Q: What does ML-r²SCAN give for an isolated Ga solute atom in Ag [Fm-3m, no. 225]?
A: The heat of solution from its element is 0.0 eV.

Q: What does ML-r2SCAN+U give for N6 O24 Ti17 [C2, no. 5]?
A: The hole mass is 12 m_e.

Q: What does ML-r2SCAN+rVV10 give for the (100) facet of Gd1 H1 S2 [P2_1/c, no. 14]?
A: The ionization energy is 6.0 eV.

Task: estimate the ML-r²SCAN result for NaCu6Pd5Se12 [P1].
Answer: shear modulus 19 GPa